CuTiO3 (space group Cm) by ML-r2SCAN+U and HSE06 -> low-frequency dielectric constant 22
Ni2NbScO6 (space group Pna21) by ML-r2SCAN+U and HSE06 -> low-frequency dielectric constant 18
Li2ErInMo4O16 (space group Cmcm) by ML-r2SCAN meta-GGA -> low-frequency dielectric constant 10
NiWNF5 (space group P4) by ML-r2SCANh -> low-frequency dielectric constant 5.8
Sr2CrNbO6 (space group C2/m) by ML-r2SCAN+U and HSE06 -> low-frequency dielectric constant 25
SnGe4S6 (space group P21212) by ML-r2SCAN and PBEsol+U -> low-frequency dielectric constant 19
Mo2O4(Nb2O7) (space group Pnma) by ML-r2SCAN+U -> low-frequency dielectric constant 31
Ca6Zr6RhN13 (space group Cm) by ML-r2SCAN and HSE06 -> low-frequency dielectric constant 52
Fr2TaOCl5 (space group P1) by ML-r2SCAN and r2SCAN+rVV10 -> low-frequency dielectric constant 6.4
Cd3ZnRu2O9 (space group P63/mmc) by ML-r2SCAN and HSE06 -> low-frequency dielectric constant 22
YB6Sb6AuO21F12 (space group R-3) by ML-r2SCAN meta-GGA -> low-frequency dielectric constant 7
Sr(BF4)2 (space group I-4c2) by ML-r2SCAN meta-GGA -> low-frequency dielectric constant 4.4
SrLa6FeBi2BO16 (space group P-1) by ML-r2SCAN meta-GGA -> low-frequency dielectric constant 25
Cs2Hf7O15 (space group C2/m) by ML-r2SCAN meta-GGA -> low-frequency dielectric constant 13
HgBHS (space group Cm) by ML-r2SCAN meta-GGA -> low-frequency dielectric constant 12
FePO4·2H2O (space group P21/c) by ML-r2SCAN+U and HSE06 -> low-frequency dielectric constant 8
Cs2Li3VO4 (space group Ibam) by ML-r2SCAN+U, with HSE06's ε∞ -> low-frequency dielectric constant 10
MgGeF4 (space group C2) by ML-r2SCAN and r2SCAN+rVV10 -> low-frequency dielectric constant 7
Cd2CoCrO6 (space group P21/c) by ML-r2SCAN+U and HSE06 -> low-frequency dielectric constant 36
MnZrO3 (space group P-1) by ML-r2SCAN+U and HSE06 -> low-frequency dielectric constant 19
AgSn2InSe4 (space group Cm) by ML-r2SCAN and r2SCAN+rVV10 -> low-frequency dielectric constant 32
BaCd3SiN4 (space group Cm) by ML-r2SCANh -> low-frequency dielectric constant 20
YSbSe3 (space group Pnma) by ML-r2SCAN+rVV10 -> low-frequency dielectric constant 29
Sr4HfTiO8 (space group C2/m) by ML-r2SCANh -> low-frequency dielectric constant 45